Predictions of a model fitted to DFT for materials that may not exist:

| formula | method | remark | predicted band gap energy by the Tauc method [eV] |
|---|---|---|---|
| amorphous B55Hf23Ta22 oxide | ML-r²SCAN with HSE06's shift | a learned potential made the glass; this method failed a lab check | 5.20 |
| melt-quenched amorphous W–Ge–S (33 at.% W, 27 at.% Ge and 40 at.% S) | ML-r²SCAN with HSE06's shift | a learned potential made the glass; this method failed a lab check | 1.90 |
| amorphous Sb44Ge6Si41Se9 | ML-r²SCAN with HSE06's shift | a learned potential made the glass; this method failed a lab check | 0.44 |
| melt-quenched amorphous HfGaOx (Hf:Ga = 61:39) | ML-r²SCAN with HSE06's shift | a learned potential made the glass; this method failed a lab check | 5.10 |
| amorphous Si85B10Al5 oxide | ML-r²SCAN with HSE06's shift | a learned potential made the glass; this method failed a lab check | 7.90 |
| melt-quenched amorphous tantalum scandium lanthanum oxide (Sc/(Ta+Sc+La) = 0.12, La/(Ta+Sc+La) = 0.08) | ML-r²SCAN with HSE06's shift | a learned potential made the glass; this method failed a lab check | 4.75 |
| amorphous Si50Ta37Ti13 oxide | ML-r²SCAN with HSE06's shift | a learned potential made the glass; this method failed a lab check | 4.73 |
| melt-quenched amorphous As–Te–Se (53 at.% As, 24 at.% Te and 23 at.% Se) | ML-r²SCAN with HSE06's shift | a learned potential made the glass; this method failed a lab check | 0.94 |
| melt-quenched amorphous Zn–Ge–Se (15 at.% Zn, 26 at.% Ge and 59 at.% Se) | ML-r²SCAN with HSE06's shift | a learned potential made the glass; this method failed a lab check | 1.51 |
| amorphous Ti49Hf42Y9 oxynitride with 25% N | ML-r²SCAN with HSE06's shift | a learned potential made the glass; this method failed a lab check | 3.37 |
| melt-quenched amorphous aluminum boron yttrium oxide (Al0.57B0.33Y0.1O1.5) | ML-r²SCAN with HSE06's shift | a learned potential made the glass; this method failed a lab check | 6.40 |
| amorphous Ni54Pb46 oxide | ML-r²SCAN with HSE06's shift | a learned potential made the glass; this method failed a lab check | 2.82 |